P0.1As1.9Te3; ML-estimated compression modulus; 33 GPa
GdFeNO5; ML-estimated compression modulus; 140 GPa
Ba2Cr3I13; ML-estimated compression modulus; 18 GPa
YbBr; ML-estimated compression modulus; 34 GPa
Nb2.94Pt0.06Sn0.9; ML-estimated compression modulus; 190 GPa
Cr3N2 (Pnma); ML-estimated compression modulus; 260 GPa
Ga0.75Al0.25H3; ML-estimated compression modulus; 9 GPa
SmAsO3; ML-estimated compression modulus; 100 GPa